{"formula": "sodium gallium vanadium nitride (Na3Ga4V3N10)", "sg": "#156", "xc": "ML-HSE06", "estimated bandgap energy [eV]": 1.29}
{"formula": "Rb8Ra4SnTeAs6", "sg": "#4", "case": "(1 0 2) surface plane", "xc": "ML-RPBE", "adsorption energy of atomic sulfur at the GGA-RPBE level [eV]": -1.37}
{"formula": "MgGeO3", "sg": "#148", "case": "O vacancy (Va_O) diffusion, ion charge: -2, path: the easiest", "xc": "ML-r2SCAN on a learned potential's paths", "E_mig [eV]": 1.19}
{"formula": "potassium thallium fluoride (K3TlF6)", "sg": "#5", "xc": "ML-r²SCAN", "modulus of rigidity [GPa]": 10.7}
{"formula": "hafnium tantalum nitride (HfTaN3)", "sg": "#54", "case": "Ta vacancy (Va_Ta) diffusion, ion charge: 1, path: the easiest", "xc": "ML-r2SCAN on a learned potential's paths", "E_mig [eV]": 2.76}
{"formula": "AgCd2GaS4(100) [Pmn21] with a BaAgSb(10-12) [P63/mmc] overlayer", "xc": "ML-r2SCAN+rVV10 with HSE06 band edges", "valence band discontinuity ΔEv (positive if higher in BaAgSb) [eV]": 1.96}
{"formula": "a-Sr30.4La15.7O53.9", "xc": "ML-r²SCAN", "remark": "a learned potential made the glass", "static dielectric constant": 17.1}
{"formula": "Os(0001) [P63/mmc] on a MoP(10-10) [P-6m2] substrate", "xc": "ML-r2SCAN+rVV10", "remark": "this method failed a lab check", "interface separation energy [J m-2]": 4.48}
{"formula": "Al(Mg) alloy at 900 K", "xc": "ML-r²SCAN", "Gibbs free energy of grain boundary segregation [eV]": -0.31}
{"formula": "La3AgSiTe7", "sg": "P63", "xc": "ML-r2SCAN+rVV10", "hole eff. mass [m0]": 0.80}
{"formula": "a-CuN (atomic ratio Cu:N = 85:15)", "xc": "ML-r²SCAN", "remark": "a learned potential made the glass", "material density [g/cm3]": 7.49}
{"formula": "I4/mcm Zr2Si(101) on I-42m Cu2CdSnS4(001)", "xc": "ML-r2SCAN+rVV10 with HSE06 band edges", "remark": "this method failed a lab check", "n-type SBH [eV]": 0.42}
{"formula": "LaY0.75Sc0.25O3/KTaO3 heterostructure on a (001) BiSc0.25In0.75O3 substrate", "xc": "an ML model of a dielectric-dependent hybrid with spin–orbit coupling", "remark": "this method failed a lab check", "conduction band discontinuity ΔEc (positive if higher in KTaO3) [eV]": -3.04}
{"formula": "Sb3Se4", "sg": "#166", "xc": "ML-r2SCAN+rVV10", "plasma frequency [eV]": 3.61}
{"formula": "intermetallic ErPdIn", "sg": "#62", "case": "(2 1 0) surface plane", "xc": "ML-r²SCAN", "r²SCAN ΔE_ads(H) [eV]": -0.56}
{"formula": "Na3La2(BO3)3", "sg": "#38", "xc": "ML-HSE06", "estimated bandgap energy [eV]": 5.51}
{"formula": "a-GeSbTeSe (atomic ratio Ge:Sb:Te:Se = 46:18:15:21)", "xc": "ML-r2SCAN+rVV10", "remark": "a learned potential made the glass", "formation energy per atom [eV per atom]": 0.02}
{"formula": "CuAl2/Ga2AsSb(110) stack", "xc": "ML-r²SCAN", "specific interface energy γi [J m-2]": 0.80}
{"formula": "intermetallic YPd", "sg": "#63", "xc": "ML-r²SCAN", "formation energy per atom [eV per atom]": -0.92}
{"formula": "LiAgMg2Pd(PO4)2(SO4)", "sg": "C2/c", "case": "(100) surface", "xc": "ML-r2SCAN+rVV10", "ionization energy [eV]": 6.24}
{"formula": "a-GaSiTeSe (atomic ratio Ga:Si:Te:Se = 17:18:48:17)", "xc": "ML-r2SCAN+rVV10", "remark": "a learned potential made the glass", "material density [g/cm3]": 4.56}
{"formula": "indium niobium oxide (In2NbO5)", "sg": "#1", "xc": "ML-HSE06", "formation energy per atom [eV per atom]": -2.05}
{"formula": "a-Si23.6La5.4Mg4.7Al2.5O63.8", "xc": "ML-r²SCAN", "remark": "a learned potential made the glass", "estimated band gap including tail states [eV]": 4.40}
{"formula": "Ge/Ge0.71875Si0.28125 heterostructure on a (110) Si substrate", "xc": "ML-HSE06 with spin–orbit coupling", "remark": "this method failed a lab check", "conduction band discontinuity ΔEc (positive if higher in Si0.28125Ge0.71875) [eV]": -0.03}
{"formula": "BaZrO3/LaInO3 heterostructure on a (001) SrTiO3 substrate", "xc": "an ML model of a dielectric-dependent hybrid with spin–orbit coupling", "remark": "this method failed a lab check", "valence band discontinuity ΔEv (positive if higher in BaZrO3) [eV]": -0.50}
{"formula": "Ta2B/AlGaAs2(001) stack", "xc": "ML-r²SCAN", "specific interface energy γi [J m-2]": 1.40}
{"formula": "Co3InGeS2", "sg": "#166", "case": "(0001) surface plane", "xc": "ML-r²SCAN", "vacuum work function [eV]": 4.90}
{"formula": "intermetallic RuAl", "sg": "#221", "case": "neutral vacant Ru site (Va_Ru), μ_Ru at the Ru-rich limit", "xc": "ML-r²SCAN", "E_form [eV]": 1.73}
{"formula": "scheelite-type NH4TcO4", "xc": "ML-r²SCAN", "modulus of rigidity [GPa]": 10.2}
{"formula": "In in Al at 800 K", "xc": "ML-r²SCAN", "Gibbs free energy of grain boundary segregation [eV]": -0.50}
{"formula": "niobium copper boride (Nb2CuB6)", "sg": "#191", "case": "(10-12) surface plane", "xc": "ML-PBEsol", "vacuum work function [eV]": 4.70}
{"formula": "FeSi4As4", "sg": "#1", "case": "P atom occupying an As lattice site (P_As), in the growth environment that most promotes this defect", "xc": "ML-r2SCAN with HSE06 band edges", "remark": "further charges may be stable", "midgap formation energy [eV]": 0.05}